Read every value below as a machine-learned estimate of what the stated method would give, not as a calculation or measurement. Some random noise has been added.

With the estimated r2SCAN+rVV10 functional, the work of separation for Ir(111) in contact with baddeleyite-type ZrO2(111) across an interface containing an amount of N equivalent to 0.12 ML (remark: this method failed a lab check: a work of adhesion's change between two substrates) works out to 1.2 J/m2.
For the relaxed film-substrate work of separation for an interface holding 1.10 ML of Cl between Ir(001) and Y2O3(110) (bixbyite structure) (remark: this method failed a lab check: a work of adhesion's change between two substrates), the estimated r2SCAN+rVV10 value is 0.9 J/m2.
The estimated r2SCAN relaxed separation energy per unit area for Mo(110) on X1 oxyorthosilicate-type La2SiO5(-101) with 3.5 atoms of F per square nanometre trapped beneath the film (remark: not checked against measurements) is 0.7 J/m2.
We consider an overlayer of CuAu(101) on rhombohedral oxyfluoride-type YOF(0001) with 8.9e14 atoms/cm² of H at the buried interface (remark: not checked against measurements), for which the estimated r2SCAN work of separation (relaxed separated slabs minus the joined interface, per unit area, with the impurity on its preferred side) is 0.12 J/m².
Turning to the Rh(111)/MgO(110) (rock salt structure) interface after the addition of a sheet density of 4.0e14 N atoms per cm² (remark: this method failed a lab check: a work of adhesion's change between two substrates), the estimated r2SCAN+rVV10 relaxed film-substrate work of separation amounts to 1.6 J/m2.
With exchange and correlation described by estimated r2SCAN+rVV10, the relaxed work of adhesion for the Ag(111)/TaN-ended Ta2N(-12-11) (ε-Fe2N structure) interface after the addition of an amount of Zr equivalent to 0.20 ML (remark: this method has passed no lab check, and failed one on pairs that react) is 3.0 J/m2.
In estimated r2SCAN, the interfacial work of separation associated with Pt(001) in contact with Hf-ended SrHfO3(010) (orthorhombic perovskite structure) across an interface containing 7.5 atoms of F per square nanometre (remark: not checked against measurements) is about 1.1 J/m².
